Estimated by a model fitted to DFT

| formula | theory | remark | work of separation [J/m²] |
|---|---|---|---|
| Nb3Au(100) [Pm-3n]/ZnSe(110) [F-43m] junction | surrogate r²SCAN+rVV10 | this method failed a lab check: work of separation | 1.9 |